Learned estimates of DFT results for real and hypothetical materials (not first-principles results)

With an ML model of the study of a defect (r2SCAN+rVV10, against HSE06's band edges, with one trapped carrier's self-interaction removed), we obtain for H_{i} in IPrS in Pmmn (remark: further charges may be stable) a defect formation enthalpy at mid-gap E_F under the growth conditions most favourable to the defect of 1.56 eV.

Calculations on the GeIr4Mg2SiV6(001) surface in P21/m with ML-DFT (r2SCAN) yield an electron work function of 3.95 eV.

With ML-r2SCAN+rVV10, we obtain for amorphous 59.8SiO2-14.9Al2O3-25.3ZrO2 (mol%) (remark: a learned potential made the glass) a ΔE_f of -3.15 eV atom⁻¹.

With an ML model of a dielectric-dependent hybrid + spin-orbit coupling, we obtain for a PbTi0.75Zr0.25O3/BiLu0.5Al0.5O3 heterostructure, (001) orientation, at the in-plane lattice constant of Sr0.5Ca0.5Zr0.75Ti0.25O3 (remark: this method failed a lab check) a CBO (second layer relative to the first layer) of 0.68 eV.

With ML-DFT (r2SCAN), we obtain for largely disordered TiZr on amorphous HfO2 with 2 O/nm² between them (remark: a learned potential made the glass) a work of separation W_sep without relaxation of 4.12 J/m^2.

Calculations on amorphous Ti21Lu79 with ML-r2SCAN+rVV10 (remark: a learned potential made the glass) yield a ΔE_f of 0.06 eV atom⁻¹.

With ML-r2SCAN+rVV10, we obtain for Ru (0001)/Ti-ended Mn5Si3-type Ti5Si3 (0001) (remark: this method failed a lab check) a W_sep of 4.52 J/m^2.

With ML-DFT (r2SCAN), we obtain for C12H32Br2NiO4S6 in P-1 an ε_∞ (r2SCAN) of 2.86.

With ML-r2SCAN with HSE06 band edges, we obtain for RhBi on InGaAs2(110) (remark: this method failed a lab check) an electron Schottky barrier of 0.03 eV.

With ML-r2SCAN+rVV10 with HSE06 band edges, we obtain for a NbPd3 (001)/cubic CuI (110) Schottky contact (remark: this method failed a lab check) an electron Schottky barrier of 1.38 eV.

Calculations on Sb in an hcp Co matrix (T = 650 K) with ML-DFT (r2SCAN) yield a grain boundary segregation free energy of -0.59 eV.

With ML-r2SCAN+rVV10, we obtain for the (100) surface of N4H6O7Sr in P21 (from the bulk band edges) a VBM depth below vacuum of 6.66 eV.

Calculations on amorphous 89MgO-11WO3 (mol%) with ML-r2SCAN+rVV10 (remark: a learned potential made the glass) yield an elastic modulus (E) of 116 GPa.

Calculations on a (100) slab of Eu2La4O9 (europium lanthanum oxide) in P-1 (from the bulk band edges) with ML-hybrid DFT (HSE06) yield a VBM depth below vacuum of 4.93 eV.

With ML-r2SCAN+rVV10, we obtain for amorphous Zr45Ti31La24 oxide (remark: a learned potential made the glass) a mass density (ρ) of 5.28 g/cm^3.

With ML-hybrid DFT (HSE06), we obtain for N_{O} in C2CaO6Sn in R-3 (remark: further charges may be stable) a (0/-) level relative to the valence band maximum of 1.67 eV.

With ML-r2SCAN+rVV10, we obtain for amorphous B61Sb39 oxynitride with 37% N (remark: a learned potential made the glass) a ΔE_f of -1.51 eV atom⁻¹.

With ML-r2SCAN+rVV10, we obtain for Rb6Mn2IrPt9Se18 in P-1 a rigidity modulus of 13.8 GPa.

With ML-r2SCAN+rVV10 with HSE06 band edges, we obtain for a TaSe3 (10-1)/CaCO3 (0001) Schottky contact (remark: this method failed a lab check) an electron Schottky barrier of 4.82 eV.

Calculations on amorphous Ni55Si16Mo29 with ML-DFT (r2SCAN) (remark: a learned potential made the glass) yield a mass density (ρ) of 8.75 g/cm^3.

Calculations on a (130) slab of K2CoO3 (potassium cobalt oxide) in Cmcm (from the bulk band edges) with ML-hybrid DFT (HSE06) yield a VBM depth below vacuum of 4.91 eV.

With ML-r2SCAN with HSE06's shift, we obtain for amorphous As20Ga18Se62 (remark: a learned potential made the glass; this method failed a lab check) a predicted Tauc bandgap E_g of 1.54 eV.

With ML-r2SCAN+rVV10, we obtain for BaTc6Sn2S9 in Imm2 an effective mass of holes of 2.20 m_0.

Calculations on Ca2SiS4 in Pnma with ML-DFT (r2SCAN) yield a high-frequency dielectric constant ε_∞ of 4.08.

Calculations on an Al (110)/Gd3GaO6 (110) Schottky contact with ML-r2SCAN+rVV10 with HSE06 band edges (remark: this method failed a lab check; 4f levels left out) yield an electron Schottky barrier of 1.27 eV.

Calculations on the B3CHgK2N2(110) surface in C2 with ML-r2SCAN+rVV10 yield a surface energy σ of 0.55 J/m^2.

With ML-HSE06 + spin-orbit coupling, we obtain for a GaSb0.4375As0.5625/Al0.125In0.875P heterostructure, (110) orientation, at the in-plane lattice constant of GaAs0.5625Sb0.4375 (remark: this method failed a lab check) a CBO (second layer relative to the first layer) of 0.01 eV.

Calculations on Sr3Cu6Si3Se4S8 in P2 with ML-r2SCAN+rVV10 (remark: without LO-TO splitting) yield a top zone-centre optical mode of 548 cm^-1.

With ML-DFT (r2SCAN), we obtain for a crystalline Ni3Al electrode on amorphous ZrO2 (remark: a learned potential made the glass) a work of separation W_sep without relaxation of 1.83 J/m^2.

Calculations on Sr2PdPt3Ge4 (strontium palladium platinum germanide) in P-4m2 with ML-DFT (r2SCAN) yield a predicted bandgap energy of 0.00 eV.

With ML-r2SCAN with HSE06 band edges, we obtain for a TiRe/diamond (100) Schottky contact (remark: this method failed a lab check) an electron Schottky barrier of 4.09 eV.

With ML-HSE06 + spin-orbit coupling, we obtain for a GaAs/In0.125Al0.875As0.4375P0.5625 heterostructure, (001) orientation, at the in-plane lattice constant of InP (remark: this method failed a lab check) a CBO (second layer relative to the first layer) of 0.24 eV.